ML estimates for possibly hypothetical materials (not first-principles results)

Task: estimate the ML-DFT-r2SCAN result for AgOs2PdPtAu [P2_12_12_1, No. 19].
Answer: Re(ε) at 633 nm -12.5

Task: estimate the ML-r2SCAN shifted to the HSE06 gap result for TmScTe3O12 [I4mm, No. 107].
Answer: photon energy at which the direct absorption coefficient reaches 1 μm⁻¹ 3.96 eV